Compound	Functional	Remark	Result
hexagonal V2AlC(0001) deposited on tetragonal BaTe3(001), fit 3	ML-r2SCAN+rVV10	this method failed a lab check	work of separation 2.92 J/m^2
Ba solute in Ta at 600 K	ML-r2SCAN	-	free energy of solute segregation to grain boundaries -1.69 eV